# Machine-learning estimates for materials that may not exist

## cubic Zn4RuTi(1 1 0) slab in F-43m, #216
ML-DFT (r2SCAN) results
WF: 4.48 eV

## monoclinic BiMgPd3(2 0 -1) slab in P2_1/m, #11
ML-r2SCAN+rVV10 results
WF: 4.31 eV

## orthorhombic CrZrSi(1 0 1) slab in Pnma, #62
ML-DFT (r2SCAN) results
WF: 3.58 eV

## orthorhombic Mn3B4(0 1 5) slab in Immm, #71
ML-DFT (r2SCAN) results
WF: 4.81 eV